Surrogate-model predictions

Within estimated HSE06, a complex of Ga at the N position and In at the B position (Ga_N–In_B) in c-BN is found to have a complex binding energy (positive if bound) for Ga_N²⁺ + In_B⁺ ⇌ (Ga_N-In_B)³⁺ of 1.69 eV. A complex of a F interstitial and a Li interstitial (Fᵢ–Liᵢ) in bixbyite In₂O₃ [Ia3̄, #206] was studied in ML-HSE06, where its complex binding energy (positive if bound) for neutral defects equals 2.32 eV. F on O's site next to Nb on Sc's site in cubic Sc2O3 [Ia-3] was studied in ML-HSE06, where its complex binding energy (positive if bound) for Fermi level in the middle of the gap equals -0.56 eV. Within ML-estimated HSE06, Mo on Zr's site next to Ta on Zr's site in monoclinic ZrO2 [P21/c] is found to have a complex binding energy (positive if bound) for Mo_Zr⁻ + Ta_Zr⁺ ⇌ (Mo_Zr-Ta_Zr)⁰ of 0.26 eV. Within estimated HSE06, a vacancy of C next to interstitial vanadium (V, which isn't a vacancy) in 3C-SiC [F-43m] is found to have a complex binding energy (positive if bound) for V_C⁰ + vanadiumᵢ⁰ ⇌ (V_C-vanadiumᵢ)⁰ of 3.16 eV. Within ML-estimated HSE06, a complex of a Li interstitial and a Na interstitial (Liᵢ–Naᵢ) in alpha-quartz SiO₂ is found to have a complex binding energy (positive if bound) for Liᵢ⁻ + Naᵢ⁺ ⇌ (Liᵢ-Naᵢ)⁰ of 2.18 eV. A complex of Zn at the Al position and a Ni interstitial (Zn_Al–Niᵢ) in θ-Al₂O₃ was studied in ML-predicted HSE06, where its complex binding energy (positive if bound) for neutral defects equals 3.71 eV. A complex of Sc at the Al position and a native Al interstitial (Sc_Al–Alᵢ) in w-AlN was studied in estimated HSE06, where its complex binding energy (positive if bound) for Sc_Al⁰ + Alᵢ³⁺ ⇌ (Sc_Al-Alᵢ)³⁺ equals 0.68 eV. A complex of Ag at the Hf position and Si at the Hf position (Ag_Hf–Si_Hf) in m-HfO₂ was studied in ML-estimated HSE06, where its complex binding energy (positive if bound) for Ag_Hf⁰ + Si_Hf⁺ ⇌ (Ag_Hf-Si_Hf)⁺ equals 0.95 eV. A complex of Be at the Cu position and a Mn interstitial (Be_Cu–Mnᵢ) in Cu₂O [Pn3̄m, #224] was studied in ML-predicted HSE06, where its complex binding energy (positive if bound) for Be_Cu⁺ + Mnᵢ⁺ ⇌ (Be_Cu-Mnᵢ)²⁺ equals 0.29 eV. Al on Si's site next to Zr on Si's site in β-Si3N4 [P63/m] was studied in ML-predicted HSE06, where its complex binding energy (positive if bound) for Fermi level at the valence band maximum equals 0.07 eV. A complex of substitutional Be and a Li interstitial (Be_Si–Liᵢ) in diamond cubic Si [Fd3̄m, #227] was studied in surrogate HSE06, where its complex binding energy (positive if bound) for neutral defects equals 2.13 eV. A complex of Zn at the In position and a Li interstitial (Zn_In–Liᵢ) in zinc-blende InP was studied in ML-predicted HSE06, where its complex binding energy (positive if bound) for neutral defects equals 1.79 eV. Within ML-estimated HSE06, a complex of B at the Ga position and Re at the Ga position (B_Ga–Re_Ga) in alpha-GaN is found to have a complex binding energy (positive if bound) for B_Ga⁰ + Re_Ga⁻ ⇌ (B_Ga-Re_Ga)⁻ of 0.29 eV. La on Zn's site next to P on Se's site in zinc-blende ZnSe [F-43m] was studied in ML-predicted HSE06, where its complex binding energy (positive if bound) for La_Zn⁺ + P_Se⁻ ⇌ (La_Zn-P_Se)⁰ equals 0.62 eV. Within surrogate HSE06, a complex of Sb at the Ga position and Sb at the Ga position (Sb_Ga–Sb_Ga) in cubic GaP is found to have a complex binding energy (positive if bound) for neutral defects of 0.31 eV. Be on Ga's site next to W on Ga's site in beta-Ga2O3 [C2/m] was studied in ML-estimated HSE06, where its complex binding energy (positive if bound) for Fermi level at the conduction band minimum equals 0.08 eV. F on Ge's site next to interstitial O in diamond-cubic Ge [Fd-3m] was studied in surrogate HSE06, where its complex binding energy (positive if bound) for F_Ge⁻ + Oᵢ⁰ ⇌ (F_Ge-Oᵢ)⁻ equals 1.12 eV. A complex of a C interstitial and a Cr interstitial (Cᵢ–Crᵢ) in zircon-type ZrSiO₄ was studied in ML-predicted HSE06, where its complex binding energy (positive if bound) for Cᵢ⁻ + Crᵢ⁰ ⇌ (Cᵢ-Crᵢ)⁻ equals 2.15 eV. As on C's site next to Zn on C's site in C [Fd-3m] was studied in estimated HSE06, where its complex binding energy (positive if bound) for Fermi level at the valence band maximum equals 1.07 eV. Within ML-estimated HSE06, a complex of Mg at the Hf position and N at the O position (Mg_Hf–N_O) in hafnon (HfSiO₄) is found to have a complex binding energy (positive if bound) for Mg_Hf²⁻ + N_O⁰ ⇌ (Mg_Hf-N_O)²⁻ of 0.17 eV. Within estimated HSE06, a complex of Ni at the La position and Y at the La position (Ni_La–Y_La) in A-La₂O₃ is found to have a complex binding energy (positive if bound) for Ni_La⁺ + Y_La⁺ ⇌ (Ni_La-Y_La)²⁺ of 0.32 eV. P on Se's site next to Si on W's site in 2H-WSe2 [P63/mmc] was studied in ML-HSE06, where its complex binding energy (positive if bound) for Fermi level at the conduction band minimum equals -1.02 eV. A complex of Ga on the Sb site and Mo at the Ga position (Ga_Sb–Mo_Ga) in GaSb-I was studied in ML-HSE06, where its complex binding energy (positive if bound) for neutral defects equals 1.11 eV. Within ML-HSE06, a complex of Li at the Si position and Zn at the Si position (Li_Si–Zn_Si) in zinc-blende SiGe (long-range-ordered alloy) is found to have a complex binding energy (positive if bound) for Li_Si⁻ + Zn_Si²⁻ ⇌ (Li_Si-Zn_Si)³⁻ of -0.31 eV. A complex of Br at the O position and La at the Be position (Br_O–La_Be) in wurtzite BeO was studied in ML-predicted HSE06, where its complex binding energy (positive if bound) for Br_O⁻ + La_Be⁻ ⇌ (Br_O-La_Be)²⁻ equals 1.38 eV. A complex of Al at the Ga position and Te at the As position (Al_Ga–Te_As) in zinc-blende GaAs [F4̄3m, #216] was studied in ML-HSE06, where its complex binding energy (positive if bound) for Fermi level at the valence band maximum equals -0.01 eV. A complex of Nb at the Mo position and Zn at the Mo position (Nb_Mo–Zn_Mo) in 2H-MoS₂ [P6₃/mmc, #194] was studied in surrogate HSE06, where its complex binding energy (positive if bound) for Nb_Mo⁻ + Zn_Mo²⁻ ⇌ (Nb_Mo-Zn_Mo)³⁻ equals -0.9 eV. Within ML-predicted HSE06, a complex of Mg at the Ti position and Sn at the Ti position (Mg_Ti–Sn_Ti) in rutile TiO₂ [P4₂/mnm, #136] is found to have a complex binding energy (positive if bound) for Fermi level in the middle of the gap of -0.06 eV. A complex of Si at the Ga position and the O vacancy (Si_Ga–V_O) in ZnGaInO₄ [P2/m, #10] (long-range-ordered alloy) was studied in ML-estimated HSE06, where its complex binding energy (positive if bound) for Fermi level in the middle of the gap equals -0.58 eV. Within ML-predicted HSE06, a complex of Si at the Ce position and Te at the O position (Si_Ce–Te_O) in cubic CeO₂ is found to have a complex binding energy (positive if bound) for Si_Ce⁰ + Te_O⁴⁺ ⇌ (Si_Ce-Te_O)⁴⁺ of 2.37 eV. A complex of Zr at the Si position and a Cl interstitial (Zr_Si–Clᵢ) in sinoite (Si₂N₂O) was studied in ML-predicted HSE06, where its complex binding energy (positive if bound) for Zr_Si⁰ + Clᵢ⁰ ⇌ (Zr_Si-Clᵢ)⁰ equals 0.87 eV.